Estimates from a network trained on simulations for known or invented materials (not first-principles results).

orthorhombic Ba2ZnAs2(010) covered by tetragonal Bi2O2Se(101) was studied in ML-r2SCAN+rVV10 with HSE06 band edges, where its valence-band edge of Bi2O2Se above that of Ba2ZnAs2 equals -1.19 eV. Within ML-r2SCAN, PSc4N5 in #139 is found to have a G of 155 GPa. Within ML-r2SCAN+U, CoSbAsO6 in #163 is found to have a G of 75 GPa. bilayer Pb2Sc2S5 was studied in ML-r2SCAN+rVV10 (remark: this method failed a lab check), where its separation work equals 0.334 J/m^2.